# Learned estimates of DFT results for materials that may not exist (not calculations)

ML-HSE06 + spin-orbit coupling run on interface of Si0.15625Ge0.84375 with Si0.9375Sn0.0625, (001) orientation, at the in-plane lattice constant of Si0.5Ge0.5 (remark: this method failed a lab check) finished: conduction band offset of the second layer with respect to the first layer = -0.50 eV
ML-r2SCAN run on orthorhombic Be3MoN4 (Pmn21) finished: estimated E_gap = 2.86 eV
ML-r2SCAN and r2SCAN+rVV10 run on monoclinic Ba4Sb2Te (C2) finished: total (electronic + ionic) dielectric constant = 17.6
ML-r2SCAN+rVV10 run on a-In0.68Al0.24Sn0.08O1.54 (remark: a learned potential made the glass) finished: formation energy per atom (E_form) = -2.11 eV per atom